Estimates, from a fitted model

# ML-estimated hardness [gigapascals]; ML-estimated enthalpy of formation [eV/atom]; ML-estimated melting point [K]; ML-estimated Debye temperature θ_D [kelvin]; ML-estimated thermal conductivity [W/(cm K)]
Nb0.9Co0.1N | 18.6 -1.14 2291 575 0.176
RbLu2AgS4 (rubidium lutetium silver sulfide) | 2.42 -1.79 1604 236 0.0145
CuPtSi (copper platinum silicide) | 5.4 -0.44 1232 292 0.161
Al3RbAs6S20 | 1.47 -0.48 774 214 0.0158
Ni2Ge | 3.81 -0.31 1310 339 0.220
SnSi6Te10 | 1.63 -0.18 758 156 0.0121
FeCoNiIn intermetallic | 2.76 -0.08 1269 291 0.389
Dy0.25Lu0.75Mn2Si2 (dysprosium lutetium manganese silicide) | 6.7 -0.56 1785 434 0.113
Y0.95Pr0.05H1.88 (yttrium praseodymium hydride) | 3.66 -0.77 1548 470 0.354
Sr4Hf3Nb2O15 | 8.3 -3.46 2378 448 0.0133
EuBPt3 | 5.3 -0.78 1816 219 0.175
InZn9SbAs6 | 3.19 -0.26 1180 260 0.0203
Sb3.2As0.8 | 0.94 -0.03 792 206 0.065
titanium dicarbide | 25.0 -0.37 2532 858 0.435
Ti0.46V0.54C | 33.6 -0.76 2952 913 0.301
Mn0.69Ir0.31 intermetallic | 6.1 -0.26 1902 378 0.208
TiHf2 (space group P63/mmc) | 2.30 -0.04 2025 253 0.203
MnCu4 intermetallic | 2.61 0.01 1227 328 0.71
BaSnCd intermetallic | 1.56 -0.56 1168 197 0.0154
HgRbP3S6 | 1.02 -0.52 731 175 0.0092
ScGa2.85Al0.15 intermetallic | 2.20 -0.54 1190 318 0.488
MgInCo2 (space group Fm-3m) | 4.83 -0.06 1330 377 0.446
Li3SbTe3 | 1.14 -0.74 816 167 0.0076
CaTmNiS3 (calcium thulium nickel sulfide) | 3.18 -1.83 1626 307 0.0194